Approximate values: calculated results with some random noise added.

Evaluating the VBM of ZnS relative to KAuO$_{2}$ for ZnS(110) [F$\bar{4}$3m] deposited on KAuO$_{2}$(011) [Pmmm] with approximate r²SCAN+rVV10 with HSE06 band edges gives about -0.02 eV.
The approximate r²SCAN+rVV10 with HSE06 band edges result for the VBM of MgAl$_{2}$O$_{4}$ relative to SrZrO$_{3}$ of Fd-3m MgAl2O4(110) on Pnma SrZrO3(001) is about 0.1 eV.
Modelling Fm-3m Rb2S(110) on Fddd BaAu2P4(001) with approximate r²SCAN+rVV10 with HSE06 band edges, one finds that the VBM of Rb$_{2}$S relative to BaAu$_{2}$P$_{4}$ is -1.81 eV.
Here the VBM of KAuO$_{2}$ relative to Ba$_{4}$Ta$_{2}$O$_{9}$ for Pmmm KAuO2(011) on P63/m Ba4Ta2O9(10-12) is given by approximate r²SCAN+rVV10 with HSE06 band edges as 0.2 eV.
The approximate r²SCAN+rVV10 with HSE06 band edges value of the VBM of HfO$_{2}$ relative to Lu$_{2}$Ti$_{2}$O$_{7}$ for Fm-3m HfO2(110) on Fd-3m Lu2Ti2O7(110) is 0.5 eV.
The approximate r²SCAN+rVV10 with HSE06 band edges data give the VBM of GeO$_{2}$ relative to P$_{2}$O$_{5}$ for P3121 GeO2(10-11) on Pnma P2O5(100) as 0.7 eV.
We report the approximate r²SCAN+rVV10 with HSE06 band edges VBM of MgTi$_{2}$O$_{5}$ relative to CdZnTe$_{2}$ for MgTi$_{2}$O$_{5}$(001) [Cmcm] deposited on CdZnTe$_{2}$(100) [P$\bar{4}$m2] [zincblende (110)] as about -2.34 eV.
Approximate r²SCAN+rVV10 with HSE06 band edges | I222 Ag2BaSnSe4(010) on F-43m GaAs(111)B | VBM of Ag$_{2}$BaSnSe$_{4}$ relative to GaAs | 0.98 eV
Within approximate r²SCAN+rVV10 with HSE06 band edges, the VBM of RuAs$_{2}$ relative to Te for Pnnm RuAs2(101) on P3121 Te(10-10) comes to 0.10 eV.
Checked the approximate r²SCAN+rVV10 with HSE06 band edges VBM of In$_{4}$Se$_{3}$ relative to Mg$_{2}$NF for In$_{4}$Se$_{3}$(010) [Pnnm] deposited on Mg$_{2}$NF(001) [I4$_{1}$/amd] and got 1.97 eV.
With approximate r²SCAN+rVV10 with HSE06 band edges, the VBM of BaSnF$_{6}$ relative to TiCoSb for the BaSnF6(01-12)/TiCoSb(110) interface is about -5.69 eV.
Property: VBM of GeAsSe relative to HfZrO$_{4}$; system: GeAsSe(001) [Pnna] deposited on HfZrO$_{4}$(001) [P2$_{1}$] [ferroelectric hafnia (100)]; approximate r²SCAN+rVV10 with HSE06 band edges value: 2.12 eV.
